Machine-learning estimates for real and hypothetical materials

With ML-r2SCAN+rVV10, we obtain for I4/m Hf5Te4(110) on P63/mmc ZrNi3(10-10) (remark: this method failed a lab check) a work per unit area to separate the interface into two free surfaces of 2.45 J/m^2.
With ML-r2SCAN+rVV10, we obtain for Pnma YCuS2(001) on I-42d CaGeN2(100) (remark: this method failed a lab check) a work per unit area to separate the interface into two free surfaces of 1.48 J/m^2.
With ML-r2SCAN+rVV10, we obtain for A15 Nb3Te(110) grown on cubic RuSi(100) (remark: this method failed a lab check) a work per unit area to separate the interface into two free surfaces of 4.80 J/m^2.
With ML-r2SCAN+rVV10, we obtain for orthorhombic Cu3Sn(001) grown on monoclinic Ba2Bi2O5(10-1) (remark: this method failed a lab check) a work per unit area to separate the interface into two free surfaces of 0.70 J/m^2.